{"formula": "GaSr5", "sg": "P4/mmm", "case": "Sr interstitial migration, path: the easiest", "xc": "ML-r2SCAN on a learned potential's paths", "diffusion energy barrier [eV]": 0.06}
{"formula": "Co16Fe4IrPt", "sg": "Immm", "xc": "ML-r²SCAN", "estimated band gap Eg [eV]": 0.00}
{"formula": "Hg3K2S8Si2", "sg": "C2", "xc": "ML-r2SCAN+rVV10", "electron effective mass m* [m₀]": 0.41}
{"formula": "F2OPt", "sg": "Pnna", "xc": "ML-HSE06", "optical permittivity ε_opt": 4.53}
{"formula": "AlCu3O4", "sg": "P-3m1", "case": "vacancy-mediated Cu self-diffusion, ion charge: 1, path: the easiest", "xc": "ML-r2SCAN on a learned potential's paths", "diffusion energy barrier [eV]": 0.63}
{"formula": "Al2O7Zr2 (001) surface", "sg": "C2/c", "case": "from the bulk band edges", "xc": "ML-r²SCAN", "ionization energy [eV]": 7.24}
{"formula": "Ba3Nb2O6N", "sg": "P-6m2", "xc": "ML-HSE06", "estimated band gap Eg [eV]": 0.00}
{"formula": "C5Sc5SiSr (010) surface", "sg": "Fmmm", "xc": "ML-r²SCAN", "vacuum work function [eV]": 3.04}